Estimates from a network trained on simulations for known or invented materials (not first-principles results):

When MgCu4Al (space group F-43m, cubic) is calculated with ML-r²SCAN, the wavelength (dip in reflectance) is 588 nm.
When KHCO3 (space group Cmce, orthorhombic) is calculated with ML-r²SCAN+rVV10, the electron density of states mass is 0.80 m_e.
When Mg2TaAg (space group P4/mmm) is calculated with ML-r²SCAN, the interband ε2 (3 eV) is 13.0.
When CeAuGa3 (space group I4mm, tetragonal) is calculated with ML-r²SCAN, the elastic constant (C11) is 133 GPa.
When In2NpI6 (space group P21/c, monoclinic) is calculated with ML-r²SCAN+rVV10, the zero point energy is 12.9 meV/atom.
When a neutral vacancy on the hafnium sublattice in HfRu (space group Fd-3m, cubic) (μ_Hf at the Hf-rich limit) is calculated with ML-r²SCAN, the unrelaxed formation energy is 4.25 eV.
We ran ML-r²SCAN on HoGa2 (space group P6/mmm, hexagonal) and found that its lowest plasmon is 14.2 eV.
We ran ML-r²SCAN+SOC on Sr2SeI2 (space group P-3m1, trigonal) and found that its valence spin splitting coefficient α is 0.0000 eV Å.
When Ca5Ag2Ti2 (space group C2/m, monoclinic) is calculated with ML-r²SCAN, the reflectance (450 nm) is 56.4 %.
We ran ML-HSE06+SOC on the interface of ZnxCd1−xSe (x = 0.625) with In0.3125Al0.6875As0.8125Sb0.1875 (substrate: AlSb(001)) and found that its estimated first layer's gap is 1.21 eV.
When YMg3Al3C3N10 (space group Pmmn) is calculated with ML-r²SCAN shifted to the HSE06 gap, the Abbe number is 30.6.
When a neutral vacancy on the rhodium sublattice in ScSi4Pt2Rh2 (space group R3m, rhombohedral) (μ_Rh at the Rh-rich limit) is calculated with ML-r²SCAN, the change of net moment is 0.00 μB.
When RhPt2Ga8 (space group C2/m) is calculated with ML-r²SCAN, the Young's modulus is 97 GPa.
When K2PtS2 (space group Immm, orthorhombic) (300 K) is calculated with ML-r²SCAN+rVV10, the tunnelling percent of conductivity is 2.3.
We ran ML-r²SCAN+U and HSE06 on Be3Cu3GePbO8 (space group P4/nmm, tetragonal) and found that its highest polar longitudinal frequency is 975 cm-1.
When LaNi2PN (space group Cmcm, orthorhombic) is calculated with ML-r²SCAN, the unscreened plasma energy of free electrons is 3.25 eV.